Machine-learning estimates, not calculations

{"compound": "Cu3Au(111) on a TaB(111) substrate", "method": "ML-estimated r2SCAN+rVV10", "remark": "this method has passed no lab check, and failed one on pairs that react", "work of separation [J/m²]": 3.4}
{"compound": "P63/mmc CuS(0001) on Fm-3m ZrO2(111)", "method": "ML-estimated r2SCAN+rVV10", "remark": "this method failed a lab check: work of separation", "work of separation [J/m²]": 1.3}